## monoclinic Ag₂Bi₂SeO₃ (No. 5), N_O
ML-HSE06 results
remark: further charges may be stable
(0/-1) defect level above the top of the valence band: 0.3 eV